At the ML-HSE06 with spin–orbit coupling level, the interface of In₀.₂₅Al₀.₁₈₇₅Ga₀.₅₆₂₅As with Al₀.₇₅Ga₀.₂₅As on a (001) GaAs substrate (remark: this method failed a lab check) shows a CBM of the second layer relative to the first layer of 0.3 eV.